| Compound | Space group | Case | Theory | E_f [eV] |
|---|---|---|---|---|
| ordered Ta₁.₅Nb₀.₅Se | C2/m | V_Se (q = 0), under selenium-rich conditions | ML-r2SCAN+rVV10 | 3.37 |
| BaRuIrSi2 | I-4m2 | neutral Ir vacancy, Ir-rich | ML-r²SCAN | 3.24 |
| BaPtV2O8 | C2/m | neutral O vacancy, O-rich | ML-r²SCAN | 2.51 |
| Cd2As2O7 | P-1 | neutral O vacancy, O-rich | ML-HSE | 1.96 |
| CuZn₁₀GaS₁₂ | Cm | V_S (q = 0), under sulfur-rich conditions | ML-r2SCAN+rVV10 | 3.30 |
| ordered MgTe₀.₂₅Se₀.₇₅ | P3m1 | V_Se (q = 0), under selenium-rich conditions | ML-r²SCAN | 4.46 |
| BiAsS3 | Pnma | neutral As vacancy, As-rich | ML-r2SCAN+rVV10 | 1.97 |
| Hg₂Cr₃As₂O₂ | I4/mmm | V_Hg (q = 0), under mercury-rich conditions | ML-r²SCAN | 0.55 |
| ZrCuCd | C2/m | V_Cu (q = 0), under copper-rich conditions | ML-r²SCAN | 1.10 |
| Cu3SbTe4 | I-42m | neutral Cu vacancy, Cu-rich | ML-r²SCAN | 0.27 |
| Ni₂As₂O₇ | C2/c | V_O (q = 0), under oxygen-rich conditions | ML-r²SCAN | 1.98 |
| VCrB₃ | Cmcm | Vac_Cr (q = 0), under chromium-rich conditions | ML-r²SCAN | 2.31 |
| Ti₂SbS | Pnma | V_S (q = 0), under sulfur-rich conditions | ML-r²SCAN | 4.26 |
| NbCr₃Fe₁₂Os₄Ru₁₂ | R3̄m | V_Fe (q = 0), under iron-rich conditions | ML-r²SCAN | 1.95 |
| TmIr₃N | Pm3̄m | V_N (q = 0), under nitrogen-rich conditions | ML-r²SCAN | 0.35 |
| CsAcCoO₄ | P2₁/m | V_O (q = 0), under oxygen-rich conditions | ML-r2SCAN+U | 2.06 |